Values estimated by a neural network (not first-principles results):

Compound; Symmetry; System; Theory; Remark; Result
trigonal Cs3Am(PO4)2; #164; -; ML-r2SCAN; -; estimated energy band gap 0.8 eV
monoclinic Li4O(O2); #12; -; ML-r²SCAN+rVV10; -; bulk modulus B 78 GPa
SrSn0.25Zr0.75O3/YIn0.5Sc0.5O3 heterojunction, pseudomorphic on CaSnO3(001); -; -; an ML model of a dielectric-dependent hybrid + spin-orbit coupling; this method failed a lab check; conduction-band offset (second layer minus the first layer) 0.8 eV
RuPt on amorphous HfO2; -; -; ML-r2SCAN; "a learned potential made the glass; this method failed a lab check"; effective gate work function φm,eff 4.8 eV
Al/Zr/Hf-doped La2O3 glass (13 cation % Al, 7 cation % Zr and 3 cation % Hf); -; -; ML-r²SCAN+rVV10; a learned potential made the glass; formation energy E_f -3.7 eV per atom
FeNO4; I41md; -; ML-HSE06; -; estimated energy band gap 3.4 eV
monoclinic Sr2EuAsO6; #14; -; ML-r2SCAN; without LO-TO splitting; highest optical phonon frequency at Γ 719 cm⁻¹
monoclinic Zr4PdSi4; #12; (112) surface; ML-r2SCAN; -; work function Φ 4.2 eV
Al-Si-Ti-O glass (cation ratio Al:Si:Ti = 49:30:21); -; -; ML-r²SCAN with HSE06's shift; "a learned potential made the glass; this method failed a lab check"; estimated Tauc optical gap 4.4 eV
triclinic Na2N6O4Br2·4H2O; #2; -; ML-r²SCAN+rVV10; -; hole effective mass mh* 8 m_0
cubic Nb5Se8; #216; (111) surface; an ML model of the study of adsorption in HSE06 (starting from r²SCAN's structures); -; CH3 adsorption energy (HSE06) 0.2 eV
TiMn2Co4Ni6Bi3O24; R3m; -; ML-r²SCAN+U; without LO-TO splitting; highest optical phonon frequency at Γ 723 cm⁻¹
orthorhombic Ti5Ir6Zn; #71; -; ML-r2SCAN; -; shear modulus G 101 GPa
O-ended delafossite-type PtCoO2(0001)–CuZn(110) interface; -; -; ML-r²SCAN+rVV10; this method failed a lab check; work of separation 2.9 J m-2
orthorhombic H23C19N3O7; #18; -; ML-r²SCAN+rVV10; -; me* 9 m_0
tetragonal ErRh5Ga2; #139; (001) surface; ML-r2SCAN; -; work function Φ 4.2 eV